Crystal; Symmetry; Case; Theory; Result
CrF4 (chromium(IV) fluoride); Fdd2; at 300 kelvin; ML-DFT (r2SCAN); heat capacity at constant volume (C_v) 2.68 MJ/(m³ K)
K3TaTe3O; R3m; -; ML-r²SCAN+rVV10 shifted to the HSE06 gap; 589 nm birefringence 0.39
BaVSe3; Pm-3m; -; ML-DFT (r2SCAN); E_coh 4.22 eV atom⁻¹
CaPt5Sb2; Immm; -; ML-DFT (r2SCAN); C_abs/V of a small sphere in water (400–700 nm) 19.0 μm²/μm³